Surrogate-model predictions for real and hypothetical materials

Task: estimate the ML-r²SCAN with HSE06 band edges result for the Ti3AlC2/AlN(000-1) contact (remark: this method failed a lab check).
Answer: electron barrier 0.5 eV